Surrogate-model predictions

ML-estimated r2SCAN+rVV10 gives SrMg2Sb2 (0001) with a CoGa (111) overlayer (remark: this method failed a lab check: work of separation) an ideal work of separation (W_sep) of 2.1 J m⁻².